Rough figures, taken from calculations and perturbed at random

{"compound": "HfO2", "space_group": "P21/c", "system": "F migration by the vacancy mechanism, monoclinic, on O's site, paired with a vacancy of O, charge +3", "method": "approximate DFT-r2SCAN", "remark": "The guest and the vacancy have formal charges of one sign, so they may repel, and be kept together only by the definition", "Em in the (1 0 0) plane [eV]": 1.6}